Ca3Sc4Ga9Co8 [C2/c] was studied in ML-r²SCAN, where its shear modulus equals 50 GPa.

Within ML-r²SCAN, the (101̄1) Hf₃C₂Bi₂ surface [No. 166] is found to have a work function of 3.99 eV.

non-crystalline Si–Sr–O–N (37 at.% Si, 6 at.% Sr, 10.8 at.% O and 46.1 at.% N) was studied in ML-r²SCAN (remark: a learned potential made the glass), where its static dielectric constant equals 9.1.

niobium germanide (Nb₅Ge₂) [No. 72] was studied in ML-r²SCAN, where its estimated band gap equals 0.00 eV.

Pm-3m LaCd(111) on Pmn21 Cu2HgSiS4(010) was studied in ML-r²SCAN+rVV10 (remark: this method failed a lab check), where its work of separation equals 2.34 J/m².

non-crystalline AlSb (atomic ratio Al:Sb = 18:82) was studied in ML-r²SCAN+rVV10 (remark: a learned potential made the glass), where its density equals 5.63 g/cm³.

Nb3Cr2Mo3N2 [P-42m] was studied in ML-r²SCAN, where its plasma frequency equals 3.09 eV.

GaTaO4 [P2/c] was studied in ML-HSEsol (remark: without LO-TO splitting), where its highest zone-center phonon frequency equals 858 cm⁻¹.